Hf3Ag7 (C2/m) / ML-r²SCAN / reflectance (λ = 633 nm) 56 %
Ba7Hf(BO3)6 (R-3) / ML-HSE06 / electronic dipole polarizability 46 Å³ per formula unit